hexagonal In₃PO₄ (P6₃), N at the O position, growth conditions most conducive to defect formation; ML-r2SCAN with HSE06 band edges (remark: further charges may be stable); formation energy with the Fermi level at midgap 0.62 eV
tetragonal Sn₂VO₆ (P4₂/mnm), (100) facet, from the bulk band edges; ML-HSE06; ionisation energy 8.35 eV
HfGe on AlSb(110); ML-r²SCAN; energy per unit interface area 1.03 J/m²
SnTe (110) on tetragonal BaTiO₃ (110), coincidence cell 2; ML-r2SCAN+rVV10 (remark: this method failed a lab check); work of separation per unit area 0.64 J/m²
orthorhombic Sc₃Ag₈GeAu₄ (Cmmm); ML-r²SCAN; predicted bandgap 0.00 eV
non-crystalline tantalum sodium bismuth niobium oxide (Ta₀.₆Na₀.₁₈Bi₀.₁₆Nb₀.₀₆O₁.₉₈); ML-r2SCAN+rVV10 (remark: a learned potential made the glass); gravimetric density 7.18 g/cm³
Fm-3m VH2(111) on R3m KBrO3(11-20); ML-r2SCAN+rVV10 (remark: this method failed a lab check); work of separation per unit area 1.37 J/m²
Al₀.₇₅In₀.₂₅P–In₀.₄₃₇₅Al₀.₅₆₂₅As₀.₅P₀.₅ heterointerface on GaP(001); ML-HSE06 + SOC (remark: this method failed a lab check); band offset CBM(second layer) − CBM(first layer) 0.03 eV
amorphous Hf65Si25Nb10 oxide; ML-r2SCAN with HSE06's shift (remark: a learned potential made the glass; this method failed a lab check); predicted optical gap E_opt from Tauc extrapolation 4.60 eV
NiPtTe3 (R-3m); ML-r2SCAN+rVV10; plasma energy ħω_p 3.50 eV
orthorhombic Rb₂CdGeTe₂Se₂ (Fmm2); ML-r2SCANh; low-frequency dielectric constant 8.7
trigonal Ti₁₉AsS₃₆ (P-3m1), neutral S vacancy, S-rich; ML-r²SCAN; E_form 1.24 eV
ZrPa2SiSeO8 (P21/c); ML-r²SCAN; incompressibility 149 GPa
BP (110) on YP (100); ML-r2SCAN+rVV10 (remark: this method failed a lab check); work of separation per unit area 0.94 J/m²
monoclinic Be₃(PO₄)₂ (P2₁/c), (110) facet; ML-r²SCAN; ionisation energy 8.03 eV
Cd2ZnTe2S (Cmc21), S on Te's site, in the growth that favours it most; ML-r2SCAN+rVV10 with HSE06 band edges (remark: further charges may be stable); formation energy with the Fermi level at midgap 0.07 eV
monoclinic Y₃Sn₂Si₄ (C2/m); ML-r²SCAN; predicted bandgap 0.00 eV
CsScS2 (R-3m); ML-r2SCAN+rVV10; hole eff. mass 0.80 m0
orthorhombic TlGe₂P₄ (Pnma); ML-r²SCAN; incompressibility 40.0 GPa
AlSiBi (P63/mmc), (10-13) surface; ML-r2SCAN+rVV10; workfunction 4.30 eV
rhombohedral Ba₂CoAl (R3m); ML-r2SCAN+rVV10; heat of formation -0.01 eV atom⁻¹
WMo2Te2Se2O2 (P3m1); ML-HSE06; predicted bandgap 0.13 eV
Mg4Te3S (R3m); ML-r²SCAN; isotopically pure average lattice thermal conductivity at room temperature (r2SCAN, BTE) 8.3 W m⁻¹ K⁻¹
triclinic CoAg₃H (P1); ML-r2SCAN, from the Fermi surface; mean plasma energy ħω_p 4.31 eV
triclinic PtSi₃P₂ (P1), O at the P position; ML-HSE06 (remark: further charges may be stable); (+/0) CTL above the VBM 0.60 eV
tetragonal MgIn₂S₄ (I-42m); ML-r²SCAN (remark: without LO-TO splitting); highest optical phonon frequency at Γ 364 cm-1
Ho2IrGe (P21/m), (001) surface; ML-r²SCAN; surface energy σ 1.12 J/m²
orthorhombic C₁₃H₁₃NO₂ (P2₁2₁2₁); ML-r2SCAN+rVV10; G-modulus 5.4 GPa
tetragonal Li₂ZnSnS₄ (I-4), (100) facet; ML-r²SCAN; ionisation energy 6.40 eV
monoclinic Li₆YLuP₄ (C2); ML-PBEsol+U; clamped-ion dielectric permittivity ε(∞) 9.7
non-crystalline Hf₁₆.₅Zr₁₃.₃La₆.₁O₅₅.₂N₉; ML-r2SCAN+rVV10 (remark: a learned potential made the glass); formation energy E_f -3.42 eV atom⁻¹
hexagonal BaPd₃Cu₂ (P6/mmm); ML-r²SCAN; resistivity ρ at 300 K 14.2 μΩ·cm